Machine-learning estimates, not calculations

P6/mmm MgB2(10-10) on P63/mmc MoTe2(0001) / ML-estimated r2SCAN+rVV10 (remark: this method failed a lab check: work of separation) / separation work: 0.94 J/m2
Ti₂AlC(0001) on a RbSmSe₂(101̄4) substrate / ML-estimated r2SCAN+rVV10 (remark: this method failed a lab check: work of separation) / separation work: 1.77 J/m2
Ta₂N(101̄0) on a Re(101̄1) substrate / ML-estimated r2SCAN+rVV10 / separation work: 4.78 J/m2
HfIr₃(100) on a tetragonal YSi₂(103) substrate / ML-estimated r2SCAN+rVV10 / separation work: 5.82 J/m2
TiAl₃(001) on a Co₂MnAl(100) substrate / ML-estimated r2SCAN+rVV10 / separation work: 5.07 J/m2
In(101) on a GdScO₃(001) substrate / ML-estimated r2SCAN+rVV10 (remark: this method failed a lab check: work of separation) / separation work: 0.78 J/m2
Ir₄Si₅(001) on a PtTe(0001) substrate / ML-estimated r2SCAN+rVV10 / separation work: 1.1 J/m2
Co₂FeGa(100) on a BaHBr(001) substrate / ML-estimated r2SCAN+rVV10 (remark: this method failed a lab check: work of separation) / separation work: 0.57 J/m2
IrGe(011) on a Hf₂Ge(101) substrate / ML-estimated r2SCAN+rVV10 / separation work: 3.57 J/m2
Fm-3m PtSn2(110) on P6/mmm HfB2(10-11) / ML-estimated r2SCAN+rVV10 / separation work: 2.17 J/m2
ScPt(110) on a SrZrN₂(101̄4) substrate / ML-estimated r2SCAN+rVV10 (remark: this method failed a lab check: work of separation) / separation work: 1.75 J/m2
NiAl(110) on an orthorhombic perovskite-structured LaScO₃(010) substrate / ML-estimated r2SCAN+rVV10 (remark: this method failed a lab check: a work of adhesion's change between two substrates) / ideal work of separation (W_sep): 1.5 J/m2
IrGe₄(101̄0) on a monoclinic BiVO₄(111̄) substrate / ML-estimated r2SCAN+rVV10 (remark: this method failed a lab check: work of separation) / separation work: 0.88 J/m2
HfTe₃(001) on an OsP₂(101) substrate / ML-estimated r2SCAN+rVV10 (remark: this method failed a lab check: work of separation) / separation work: 0.97 J/m2
hexagonal Co(101̄1) on a MgTa₂O₆(100) substrate / ML-estimated r2SCAN+rVV10 (remark: this method failed a lab check: work of separation) / separation work: 1.28 J/m2
Cmcm TiSi2(010) on P63/m Ti3Se4(10-10) / ML-estimated r2SCAN+rVV10 / separation work: 2.01 J/m2
NdZn(111) on a Ca₂PI(101̄4) substrate / ML-estimated r2SCAN+rVV10 (remark: this method failed a lab check: work of separation) / separation work: 1.06 J/m2
Pnma CoB(210) on Cmcm CaAg(001) / ML-estimated r2SCAN+rVV10 / separation work: 2.44 J/m2
Cs₂ZrCl₆(110) on a SrZrN₂(101̄4) substrate / ML-estimated r2SCAN+rVV10 / separation work: 0.25 J/m2
La(111) on an orthorhombic perovskite-structured NaTaO₃(001) substrate / ML-estimated r2SCAN+rVV10 (remark: this method failed a lab check: a work of adhesion's change between two substrates) / ideal work of separation (W_sep): 1.52 J/m2
Pm-3m VIr3(111) on Fm-3m NbC(100) / ML-estimated r2SCAN+rVV10 / separation work: 3.21 J/m2
I4/mmm SrGa4(112) on P42/mnm GeO2(100) / ML-estimated r2SCAN+rVV10 (remark: this method failed a lab check: work of separation) / separation work: 0.8 J/m2
ZrSi₂(010) on an YZn(100) substrate / ML-estimated r2SCAN+rVV10 / separation work: 3.94 J/m2
Al(111) on a Ni₂B(211) substrate / ML-estimated r2SCAN+rVV10 / separation work: 3.85 J/m2
Os(101̄0) on a Ta(110) substrate / ML-estimated r2SCAN+rVV10 / separation work: 6.6 J/m2
Fm-3m CoSi2(111) on I4/mmm TaNi2(110) / ML-estimated r2SCAN+rVV10 / separation work: 4.21 J/m2
HoHg(111) on a MgBr₂(0001) substrate / ML-estimated r2SCAN+rVV10 (remark: this method failed a lab check: work of separation) / separation work: 0.62 J/m2
NdGa₂(0001) on a TiRe(110) substrate / ML-estimated r2SCAN+rVV10 / separation work: 3.49 J/m2
Mo(110) on a CuAl2-structured W₂B(101) substrate / ML-estimated r2SCAN+rVV10 (remark: this method has passed no lab check, and failed one on pairs that react) / ideal work of separation (W_sep): 5.49 J/m2
YbHg(100) on a Nb(100) substrate / ML-estimated r2SCAN+rVV10 / separation work: 2.66 J/m2
Pt₂Si(112) on a RbCl(110) substrate / ML-estimated r2SCAN+rVV10 (remark: this method failed a lab check: work of separation) / separation work: 0.41 J/m2
TiN(100) on a β-Co(100) substrate / ML-estimated r2SCAN+rVV10 / separation work: 2.58 J/m2